Estimates, from a fitted model

For each compound: ML-estimated formation energy [eV atom⁻¹]; ML-estimated thermal expansion coefficient α [10⁻⁶/K]; ML-estimated thermal conductivity [W/mK]
Ir0.88Ta0.12: -0.34 6.4 67
LuMg4: -0.05 19 34.8
InSbF6: -2.4 27 1.16
TlAsO3: -1.3 20 1.83
B4BaGeO9: -2.7 9 3.10
F22Pd3Ta2: -2.2 23 1.53
Ga3Pt: -0.47 14 15.0
BiRuS: -0.30 9 6.0